Compound & Space group & Theory & Remark & Result \\
\hline
cubic BaSnO$_{3}$(100) with a trigonal Cs$_{2}$PtC$_{2}$(11-20) overlayer & - & ML-r²SCAN+rVV10 & this method failed a lab check & interfacial work of separation 1.11 J m-2 \\
a-La$_{2}$O$_{3}$-Ga$_{2}$O$_{3}$-TiO$_{2}$-SiO$_{2}$ (16.7 mol% TiO$_{2}$, 16.7 mol% SiO$_{2}$ and 10.8 mol% Ga$_{2}$O$_{3}$, balance La$_{2}$O$_{3}$) & - & an ML model of a learned potential & - & density 5.48 g/cm^3 \\
Hg$_{5}$Mn$_{2}$ & P4/mbm, no. 127 & ML-r²SCAN & - & formation energy per atom 0.04 eV per atom \\
Zn$_{3}$Mn$_{3}$GeReN$_{8}$ & R3m, no. 160 & ML-r²SCAN & - & shear modulus 56 GPa \\